In place of calculations or measurements, all entries below give a machine-learned model's estimate of what the named method would yield. Some random noise has been added.

For the interfacial work of separation of the Au(001)-on-In2O3(110) (bixbyite structure) interface carrying 8.3 atoms of B per square nanometre (remark: not checked against measurements), ML-estimated r2SCAN meta-GGA yields 0.9 J m⁻².
Result for the Mo(110)/Mo2C(101) (ζ-Fe2N structure) boundary decorated with Cr at a dose of 1.3e15 cm^-2 (remark: this method has passed no lab check, and failed one on pairs that react), ML-estimated r²SCAN+rVV10 level, work of separation (relaxed, with the impurity staying on whichever surface gives the lower energy): about 5.5 J m⁻².
The ML-estimated r2SCAN meta-GGA value of the work of separation after relaxation for the Hf(0001)-on-Hf-terminated HfB2(0001) (aluminium diboride structure) interface carrying Al impurities at 1.0e15 cm⁻² (remark: not checked against measurements) is about 3.71 J m⁻².
According to ML-estimated r²SCAN+rVV10, the separation energy per unit area (after relaxation, impurity kept on the side that minimizes the energy) for the interface between Ta(110) and HfO2(110) (polar orthorhombic hafnia structure) containing an amount of O equivalent to 0.44 ML (remark: this method failed a lab check: a work of adhesion's change between two substrates) equals about 1.7 J m⁻².
Within the ML-estimated r²SCAN+rVV10 approximation, the interfacial work of separation for a layer of Al3Sc(111) on a substrate of NbB(010) (CrB structure) with 8.0 atoms of Mg per square nanometre sandwiched between them (remark: this method has passed no lab check, and failed one on pairs that react) takes the value 2.1 J m⁻².
The ML-estimated r2SCAN meta-GGA prediction for the relaxed separation energy per unit area of Ca(111) on TiSi(210) (FeB structure) with an amount of Ti equivalent to 1.27 ML where the two meet (remark: not checked against measurements) is about 1.9 J m⁻².
When the interface between Mo(110) and Y2O3(110) (bixbyite structure) containing N at 7.6 atoms per nm² (remark: not checked against measurements) is treated with ML-estimated r2SCAN meta-GGA, the relaxed interfacial work of separation is 1.2 J m⁻².
